formula	space group	method	shear modulus [GPa]
Nb4Ti3Ba8O24	P-3m1	ML-r2SCAN meta-GGA	76
Cu2Ge2Te3	P31	ML-r2SCAN+rVV10	25.5
CrBe3O6	P-42_1m	ML-r2SCAN+rVV10	53
Zn4MoTi3Sb4	C2/m	ML-r2SCAN meta-GGA	50